Surrogate-model predictions

{"formula": "GeO2", "sg": "P42/mnm", "case": "C on interstitial sites in the +4 charge state, rutile", "xc": "ML-r2SCAN", "rate-limiting migration barrier [eV]": 1.32}